Machine-learning estimates, not calculations

ML-predicted HSE06 predicts that the Si_Hf substitutional defect in the first coordination shell of Ag at a site normally held by Hf in HfZrO4 in Pc (an ordered alloy) has a charge-neutral pair binding energy of 1.2 eV.